Values estimated by a neural network for possibly hypothetical materials.

ML-r2SCAN+rVV10 run on monolayer PtS2 on Mo(110) finished: unrelaxed work of separation W_sep = 2.3 J/m^2
ML-r2SCAN with HSE06 band edges run on Na₂CdSnS₄ in Pmn2₁, V_S defect, in the growth that favours it most (remark: further charges may be stable) finished: energy of defect formation with the Fermi level at the gap centre = 1.2 eV
ML-r2SCAN run on ReTcOs₃C in P6₃/mmc finished: predicted E_gap = 0.0 eV
ML-r2SCAN+rVV10 run on K₂AgNbS₄ in Fddd, (010) facet, from the bulk band edges finished: valence band maximum below the vacuum level = 5.8 eV
ML-r2SCAN run on CaYCuAu in Amm2, (110) surface finished: WF = 3.0 eV
ML-r2SCAN+rVV10 run on double-layer CuGaP₂Se₆ (remark: this method failed a lab check) finished: work of separation = 0.28 J/m^2
ML-r2SCAN+rVV10 with HSE06 band edges run on NbAsSe4 in P-1, Zr on Nb's site, in the growth that favours it most (remark: further charges may be stable) finished: energy of defect formation with the Fermi level at the gap centre = 0.4 eV
ML-HSE06 run on SrBi₂Ta₂O₉ in Cmc2₁, Nb_Ta defect (remark: further charges may be stable) finished: ε(0/1+) − Ev = 0.6 eV
ML-HSE06 run on CsF in Fm-3m, interstitial Cs (remark: further charges may be stable) finished: ε(0/1+) − Ev = 7.2 eV
ML-r2SCAN+rVV10 run on amorphous Al₁₈.₅Hf₁₂.₃Si₁₀.₃O₃₁.₃N₂₇.₇ (remark: a learned potential made the glass) finished: energy of formation ΔEf = -2.4 eV per atom
ML-r2SCAN+U run on Zr₂MoO₆ in P1̄ (remark: without LO-TO splitting) finished: highest optical phonon frequency at Γ = 747 cm-1
ML-HSE06 + SOC run on In₀.₃₇₅Ga₀.₆₂₅P₀.₃₁₂₅Sb₀.₆₈₇₅/AlₓGa₁₋ₓSb (x = 0.5) heterojunction on a (001) InP₀.₆₂₅Sb₀.₃₇₅ substrate (remark: this method failed a lab check) finished: barrier height for electrons going from In₀.₃₇₅Ga₀.₆₂₅P₀.₃₁₂₅Sb₀.₆₈₇₅ to Al₀.₅Ga₀.₅Sb = 0.7 eV
ML-r2SCAN+rVV10 run on Ru (0001)–Mo-terminated CuAl2-structured Mo₂B (001) interface (remark: this method failed a lab check) finished: work of separation = 5.8 J/m^2
ML-HSE06 run on BaGaF5 in P212121, Hf on Ga's site (remark: further charges may be stable) finished: ε(1−/0) − Ev = 7.7 eV
ML-r2SCAN run on CoPdAu6 in Pn-3m finished: plasma frequency ωp = 4.7 eV
ML-r2SCAN run on Ca₆Y₆Mg₄Zn₅In₃ in F222 finished: plasma frequency ωp = 2.1 eV
ML-r2SCAN run on Ac₃Te₄ in I4̄3d finished: shear modulus = 20 GPa
ML-r2SCAN with HSE06 band edges run on Ca11Al14O32 in C2, Na on Ca's site, in the growth that favours it most (remark: further charges may be stable) finished: energy of defect formation with the Fermi level at the gap centre = 0.9 eV
ML-r2SCAN run on LaAgW₂O₈ in P2/c finished: me* = 3 mₑ
ML-r2SCAN and r2SCAN+rVV10 run on In₃AsS₃ in Cm finished: ε(0) = 12
ML-r2SCAN+rVV10 with HSE06 band edges run on hexagonal MoP (0001) deposited on orthorhombic PbCl₂ (001) (remark: this method failed a lab check) finished: electron injection barrier = 0.9 eV
ML-r2SCAN+rVV10 run on NiInZrS₃ in P2₁/m finished: shear modulus = 22 GPa
ML-r2SCAN run on BaAg₂Bi₃ in Cmcm, (111) facet finished: surface energy γ = 0.4 J/m^2
ML-HSE06 run on CaCO₃ in Pnma finished: high-frequency dielectric constant ε∞ = 2.6
ML-r2SCAN+rVV10 with HSE06 band edges run on orthorhombic RuAl₂ (111)/cubic ZnGa₂O₄ (110) interface finished: barrier height for holes going from RuAl₂ to ZnGa₂O₄ = 4.1 eV
ML-r2SCAN+rVV10 with HSE06 band edges run on hexagonal ScB₂ (101̄1) deposited on orthorhombic Si₂N₂O (100) (remark: this method failed a lab check) finished: electron injection barrier = 3.6 eV
ML-r2SCAN run on In₇Si₂ in Cmmm, (110) facet finished: WF = 4.0 eV
ML-r2SCAN run on Ba2PdPt4Sb3 in P-4m2 finished: plasma frequency ωp = 3.8 eV
ML-HSE06 run on Cs₂Zn₂(SeO₄)₃ in P2₁3 finished: high-frequency dielectric constant ε∞ = 2.8
ML-r2SCAN+rVV10 with HSE06 band edges run on KDyS₂ in R3̄m, La_Dy defect, in the growth that favours it most (remark: further charges may be stable) finished: energy of defect formation with the Fermi level at the gap centre = 0.1 eV
ML-r2SCAN+rVV10 with HSE06 band edges run on CoSi₂ (110) contact to 1L-BiOBr (remark: this method failed a lab check) finished: electron injection barrier = -0.2 eV
ML-r2SCAN+rVV10 run on MnMoS₄ in P6̄m2, at 300 K finished: κL (isotopically pure) = 69 W/(m K)